Crystal, Symmetry, System, Functional, Remark, Result
Pu-Mg-Rh compound PuMg₂Rh₃, #123, -, ML-r²SCAN, -, incompressibility 122 GPa
Y-Pd-Zn compound YPd₂Zn₃, #191, -, ML-r²SCAN, -, plasma energy ħω_p (r2SCAN) 5.80 eV
magnesium iridium oxide (Mg₂IrO₄), #14, -, "ML-r2SCAN, quasi-harmonic to first order", -, r2SCAN-calculated average linear thermal expansivity at T = 300 K 7.7 ppm/K
Ba2In2O5, Ima2, N on O's site, "an ML model of the study of a defect (r2SCAN+rVV10, against HSE06's band edges)", further charges may be stable, defect formation enthalpy at mid-gap EF under the growth conditions most favourable to the defect 2.60 eV
NbRh₃/GaAs (110) stack, -, -, ML-r²SCAN, -, interfacial energy per unit area (γ_int) 0.66 J/m²
MgSO₄·H₂O, #15, C-for-O substitution (C_O), ML-r2SCAN with HSE06 band edges, further charges may be stable, (0/−) defect level above the top of the valence band 3.77 eV
P2₁/m NbS₃ (001) with an I4/mmm Na₂HgO₂ (110) overlayer, -, -, ML-r2SCAN+rVV10 with HSE06 band edges, -, valence-band edge of the film above that of the substrate -0.60 eV
barium mercury selenide (BaHgSe), #129, -, ML-r2SCAN+rVV10, without LO-TO splitting, maximum zone-center phonon frequency (no LO-TO splitting) 138 cm^-1
"In₀.₈₇₅Al₀.₀₆₂₅Ga₀.₀₆₂₅As₀.₉₃₇₅Sb₀.₀₆₂₅/ZnTe heterojunction, pseudomorphic on InAs(110)", -, -, ML-HSE06 + spin-orbit coupling, this method failed a lab check, conduction-band edge of the second layer above that of the first layer 1.53 eV
Na₅TeO₆, #13, -, ML-r2SCAN+U, -, direction-averaged coefficient of linear thermal expansion (CLTE) at 300 K 22.8 ppm/K
chalcopyrite AgAlTe₂, -, (110)-oriented surface, ML-r2SCAN+rVV10, -, ionization energy 5.58 eV
thallium copper titanium selenide (TlCu₃Ti₂Se₅), #63, -, ML-r²SCAN, without LO-TO splitting, maximum zone-center phonon frequency (no LO-TO splitting) 289 cm^-1